Estimates for ideal, clean interfaces

When Pm-3m HfIr3(100) grown on Fm-3m Ni(111) is calculated with surrogate r²SCAN+rVV10, the interfacial work of separation is 5.07 J m⁻².

We ran surrogate r²SCAN+rVV10 on Fm-3m Co(100) grown on I4/mmm Ba2PbO4(001) (remark: this method failed a lab check: work of separation) and found that its interfacial work of separation is 1.78 J m⁻².

When Pnma Cr3C2(001) on P-43m Cu3VSe4(100) is calculated with surrogate r²SCAN+rVV10 (remark: this method failed a lab check: work of separation), the interfacial work of separation is 1.83 J m⁻².

When I-42m V3S(100) grown on P6_3/mcm Hf5Si3(10-10) is calculated with surrogate r²SCAN+rVV10, the interfacial work of separation is 3.95 J m⁻².